Calculated results with some random noise added

bixbyite In2O3, O_i interstitial
functional: approximate HSE06
ε(0/-2) referenced to the valence band edge: 2.2 eV